Estimates, from a fitted model

Each compound, then its ML-estimated band gap energy [eV]
Mg3Zn4Co2Mo2O16 is 2.2
Sr4Ga6MoO16 is 4.2
Sr4S3Se is 4.0
Pb0.95Ba0.05O is 2.4
Cu2ZnSn0.4Al0.6S4 is 1.9
tetragonal Sr2Co0.97Ni0.03Ag1.86Se2O2 [I4/mmm, tetragonal] is 1.5
cubic K2NaLuCl6 [Fm-3m, cubic] is 7.0
orthorhombic Sr0.8Ca0.2HgGeS4 [Ama2, orthorhombic] is 3.0
Sn2MoO4 is 1.8
LiY(SO4)2 is 7.8
Na0.991Sr0.998Ce0.001P1.01O4 is 7.4
Na2Ge2Zn3Te8 is 1.1
Sr12Be17O29 is 6.4
RbNa5Te3 is 2.4
KGdS4 is 2.4
Pb1.84Te1.16O4 is 3.2
MgAs2 is 1.6
Sr4EuN2Cl4 is 1.9
Cu0.0065Rb0.0035Bi2Se2S is 0.45
RbCoC3N3 is 3.5
CaLi0.06K0.94F3 is 10.9
Sr3La2S4O14 is 6.0
AgBaCeS3 is 2.1
Ag0.03Na0.97CrGe2O6 is 3.0